# Predictions of a model fitted to DFT (not simulated directly)

When MgZnSi4O10 in P1 is calculated with ML-r²SCAN, the ε_s is 4.46.
We ran ML-HSE06 on ScGaS3 in I41/amd and found that its ε_s is 11.8.
We ran ML-r²SCAN on hafnium titanate in P2/c and found that its ε_s is 30.8.
We ran ML-r2SCAN and r2SCAN+rVV10 on Ca4Cd4B6S17 in R3m and found that its ε_s is 8.5.
We ran ML-r2SCAN and r2SCAN+rVV10 on Cs2Hg2PdCl8 in C2/m and found that its ε_s is 7.4.
When KAlO2 in P21/c is calculated with ML-PBEsol, the ε_s is 8.3.
When C16H16FN3O4 in P-1 is calculated with ML-r2SCAN and r2SCAN+rVV10, the ε_s is 4.08.
When nickel(II) titanate in R-3 is calculated with ML-PBEsol+U, the ε_s is 19.6.
When InAs3O9 in Cc is calculated with ML-r2SCANh, the ε_s is 6.6.
When ThHf2O6 in C2/c is calculated with ML-r²SCAN, the ε_s is 19.7.
When Cu2CaGeSe2S2 in Pmn2_1 is calculated with ML-r²SCAN, the ε_s is 11.0.
When K2Tl3In5F20 in Pbcm is calculated with ML-r²SCAN, the ε_s is 12.7.
When BiGa2AlO6 in P2_1 is calculated with ML-r²SCAN, the ε_s is 14.8.
We ran ML-r2SCAN+U and HSE06 on Ca2YWO6 in P2_1/c and found that its ε_s is 25.7.
When CaFeCS6 in P312 is calculated with ML-r2SCAN+U and PBEsol+U, the ε_s is 15.0.
When Al3Sb2AsSe4S8 in Imma is calculated with ML-r²SCAN, the ε_s is 20.6.
We ran ML-r2SCAN and r2SCAN+rVV10 on MgAs2 in I4_122 and found that its ε_s is 12.5.
We ran ML-r²SCAN on Tc(C2O4)(OH)2 in C2/c and found that its ε_s is 5.83.
We ran ML-r2SCAN and r2SCAN+rVV10 on dithallium tritelluride in C2/c and found that its ε_s is 63.0.
We ran ML-r2SCAN and r2SCAN+rVV10 on Ge11P2Se8S8 in P-3 and found that its ε_s is 9.4.
We ran ML-r²SCAN on IrSbSi22O48 in C2/m and found that its ε_s is 6.12.
When BaTa2O6 in Pnma is calculated with ML-HSE06, the ε_s is 49.4.
When Ca4Ti3Ge3O16 in P1 is calculated with ML-r²SCAN, the ε_s is 28.1.
When Bi2(TeO3)3 in R-3c is calculated with ML-r²SCAN, the ε_s is 22.7.